Machine-learning estimates, not calculations

| Compound | Space group | Case | Theory | Remark | Result |
|---|---|---|---|---|---|
| monoclinic zirconium oxide (ZrO<sub>2</sub>) | P2<sub>1</sub>/c, monoclinic | Al<sub>i</sub> diffusion, monoclinic, charge state +3 | surrogate r²SCAN | - | migration barrier 2.17 eV |
| tetragonal rutile SnO<sub>2</sub> | - | nickel–zinc complex (Ni<sub>Sn</sub>–Zn<sub>Sn</sub>) | ML-estimated HSE06 | shallow levels aren't counted | (-3/-4) CTL above the VBM 2.78 eV |
| hexagonal La<sub>2</sub>O<sub>3</sub> | - | germanium–tantalum complex (Ge<sub>La</sub>–Ta<sub>La</sub>) | ML-predicted HSE06 | shallow levels aren't counted | (-2/-3) CTL above the VBM 4.63 eV |
| rutile TiO2 | P42/mnm | Nb on Ti's site next to Ta on Ti's site | ML-predicted HSE06 | - | complex binding energy for (Nb<sub>Ti</sub>–Ta<sub>Ti</sub>)<sup>••</sup> from Nb<sub>Ti</sub><sup>•</sup> + Ta<sub>Ti</sub><sup>•</sup> (> 0 is attractive) -0.03 eV |